Surrogate-model predictions

monoclinic HfO2, substitutional tellurium impurity at the oxygen site next to lithium at an interstitial site (Te_{O}–Li_{i}) by estimated HSE (remark: shallow levels aren't counted) -> transition level above valence band (+5/+3) 1.12 eV